Machine-learning estimates, not calculations

Within ML-estimated HSE06, the vanadium interstitial neighboring the hydrogen interstitial in α-Al₂O₃ in R-3c (remark: shallow levels aren't counted) is found to have a transition level above valence band (-1/-2) of 7.95 eV.
Interstitial Fe next to interstitial O in monoclinic HfO2 in P21/c was studied in ML-HSE06, where its binding energy (positive if they attract) (Fe_i(+3) + O_i(+1) → Fe_i–O_i(+4)) equals 0.07 eV.
As on Si's site next to interstitial Na in diamond cubic Si in Fd-3m was studied in estimated HSE06 (remark: shallow levels aren't counted), where its transition level above valence band (+2/0) equals 0.87 eV.
Within ML-estimated r2SCAN, silicon-vacancy-assisted migration of silicon-site nickel in 4H-SiC in P6₃mc (neutral) is found to have a migration barrier of 4.44 eV.
The hafnium–iron complex (Hf_Ga–Fe_Ga) in GaN was studied in ML-HSE06 (remark: shallow levels aren't counted), where its transition level above valence band (+1/0) equals 2.14 eV.